Estimated by a model fitted to DFT

Q: What does ML-predicted r²SCAN+rVV10 give for tetragonal InGaAs2(001) [zincblende (100)] grown on monoclinic Al2O3(100)?
A: The work of interfacial separation is 0.5 J m-2.

Q: What does ML-predicted r²SCAN+rVV10 give for hexagonal TiB2(0001) grown on rhombohedral LaCuO3(11-20)?
A: The work of interfacial separation is 7.4 J m-2.

Task: estimate the ML-predicted r²SCAN+rVV10 result for L12 ScRh3(100) grown on tetragonal BaWO4(001) (remark: this method failed a lab check: work of separation).
Answer: work of interfacial separation 1.5 J m-2

Q: What does ML-predicted r²SCAN+rVV10 give for cubic TaC(100) grown on rhombohedral RbTbSe2(0001) (remark: this method failed a lab check: work of separation)?
A: The work of interfacial separation is 0.3 J m-2.

Task: estimate the ML-predicted r²SCAN+rVV10 result for hexagonal Ta2AlC(0001) grown on 4H SiC(0001)A (remark: this method failed a lab check: work of separation).
Answer: work of interfacial separation 5.4 J m-2

Q: What does ML-predicted r²SCAN+rVV10 give for cubic TmMg(100) grown on AlB2-type YbSi2(10-11)?
A: The work of interfacial separation is 2.5 J m-2.

Task: estimate the ML-predicted r²SCAN+rVV10 result for half-Heusler YNiSb(110) grown on tetragonal CuInS2(110).
Answer: work of interfacial separation 1.5 J m-2

Q: What does ML-predicted r²SCAN+rVV10 give for cubic TiC(100) grown on cubic FeNi3(111)?
A: The work of interfacial separation is 3.4 J m-2.

Task: estimate the ML-predicted r²SCAN+rVV10 result for rhombohedral Sb(01-15) grown on rock-salt NaH(100) (remark: this method failed a lab check: work of separation).
Answer: work of interfacial separation 0.3 J m-2

Task: estimate the ML-predicted r²SCAN+rVV10 result for P63/mmc Hf3Al3C5(0001) on P-3m1 HfSe2(0001) (remark: this method failed a lab check: work of separation).
Answer: work of interfacial separation 1.3 J m-2

Q: What does ML-predicted r²SCAN+rVV10 give for I4/mmm SrGa4(112) on Fm-3m NaBr(100) (remark: this method failed a lab check: work of separation)?
A: The work of interfacial separation is 0.3 J m-2.

Task: estimate the ML-predicted r²SCAN+rVV10 result for P63/mmc Ta2AlC(0001) on Fd-3m HfW2(111).
Answer: work of interfacial separation 6.7 J m-2